# Surrogate-model predictions for materials that may not exist (not first-principles results)

monoclinic Cu2Al2TeS3 in C2, magnesium incorporated on the aluminum sublattice | ML-HSE06 (remark: further charges may be stable) | acceptor ionization energy (0/-1): 0.1 eV
monoclinic Na2CaSiTe2Se2 in C2, vacant tellurium site | ML-HSE06 (remark: further charges may be stable) | acceptor ionization energy (0/-1): 2.1 eV